Ni1.94Zn0.06Mo3O8 is described by an ML-estimated highest zone-centre phonon frequency of 803 cm⁻¹.

Ni<sub>0.73</sub>Cu<sub>0.27</sub>Al<sub>2</sub>O<sub>4</sub> (space group Fd-3m) is described by an ML-estimated lattice constant of 8.2 Å.

Ba<sub>1.02</sub>La<sub>0.33</sub>Sn<sub>0.67</sub>Bi<sub>3.98</sub>Se<sub>8</sub> is described by an ML-estimated band gap of 0.63 eV.

Sn2NdP2S7 (P21/c) is described by an ML-estimated band gap of 2.18 eV.

GeSb3Ti5 is described by an ML-estimated shear modulus of 63 gigapascals.

Sc5Al3 is described by an ML-estimated Debye temperature of 430 K.

Be<sub>3</sub>Mn<sub>4</sub>Si<sub>3</sub>STe<sub>12</sub> (space group P-43n) is described by an ML-estimated lattice constant of 9.4 Å.

Li<sub>0.3</sub>Na<sub>0.7</sub>NbF<sub>6</sub> is described by an ML-estimated thermal expansion coefficient of 14.3 10⁻⁶ K⁻¹.